Estimates, from a fitted model

# ML-estimated band gap [electron volts]; ML-estimated optical dielectric constant; ML-estimated formation enthalpy [eV/at.]; ML-estimated hardness [GPa]; ML-estimated elastic modulus [GPa]
P-4 Cd12Si17(B4O29)2, 5.3, 2.9, -2.61, 8.7, 152
AsIO$_4$PY, 3.2, 4.0, -2.33, 3.97, 56
ScTiTlSe$_4$, 0.54, 10, -1.28, 1.75, 47.6
Ba$_2$CuO$_2$Cl$_2$, 2.1, 4.4, -2.42, 2.86, 76
MnPd$_3$O$_4$, 0.70, 11, -1.02, 6.4, 130
TlGeI$_3$, 1.8, 7.4, -0.45, 0.60, 19.5
Y$_2$HfF$_{10}$, 9.1, 2.2, -4.29, 3.75, 112
Pb$_{0.94}$Sn$_{0.06}$Br$_2$, 3.6, 5.5, -0.95, 0.297, 19.1
Cs2KScCl6, 5.6, 2.7, -2.44, 0.91, 27.8
MnSnO$_4$, 2.1, 5.6, -1.86, 13.5, 278
tetragonal SrS$_{1.94}$O$_{0.06}$ (I4/mcm, tetragonal), 2.6, 4.9, -1.70, 3.04, 69
CsPbI0.76Br2.24, 2.2, 4.4, -1.33, 0.421, 18.6
K$_4$TePtBr$_3$Cl$_9$, 1.9, 3.3, -1.33, 0.77, 17.6
rhombohedral TlLaS$_2$ (R$\bar{3}$m, rhombohedral), 2.5, 6.5, -1.71, 1.46, 56
Ag$_{0.5}$Na$_{1.5}$CuGaF$_7$, 3.8, 2.0, -2.52, 3.23, 65
CeK$_2$Sb$_2$S$_7$, 1.6, 5.6, -1.06, 1.21, 31.3
silver tetrabromomercurate, 2.6, 4.2, -0.56, 0.408, 14.5
InP$_{0.1}$Sb$_{0.9}$, 0.20, 15, -0.16, 2.71, 57
SbAuO$_4$, 2.3, 4.8, -0.90, 6.7, 103
CsEuCl0.18Br2.82, 2.9, 2.8, -2.29, 0.63, 21.3
Cu$_2$CdSi$_{0.1}$Sn$_{0.9}$SeS$_3$, 1.4, 7.5, -0.50, 2.61, 63
Ba2Cu3Ge6Br2N12, 2.2, 5.0, -0.31, 7.1, 115
P21/c In4P1.5As4.5S18, 2.5, 5.9, -0.38, 1.27, 29.3
EuTlAs$_3$O$_6$, 2.2, 4.2, -1.74, 2.66, 45.9
LaAgGeS$_4$, 2.8, 6.3, -1.17, 2.64, 57
SrSmBCN$_4$, 3.3, 4.5, -1.17, 6.2, 98
Rb$_2$Sn$_{0.97}$Au$_{0.03}$Br$_{5.97}$, 2.6, 3.2, -1.43, 0.70, 15.6
Dy$_4$Zn$_2$ReIr$_2$O$_{14}$, 1.0, 5.4, -2.51, 10.3, 161
MgSnP$_2$, 1.9, 7.9, -0.42, 4.84, 74
MoP$_{2.75}$As$_{0.25}$Pb$_2$O$_{11}$, 2.6, 3.7, -2.15, 3.63, 69
CsCdCO3F, 5.0, 2.6, -1.94, 2.24, 60
Rb$_3$Li$_9$(PS$_4$)$_4$, 3.7, 3.9, -1.15, 1.92, 32.5